| Formula | Space group | System | Functional | Four phonon percent of heat carrying phonons scattering |
|---|---|---|---|---|
| SrLiZr$_7$N$_7$Cl$_{10}$ | Cm | 300 K | ML-r2SCAN+rVV10 | 13.4 |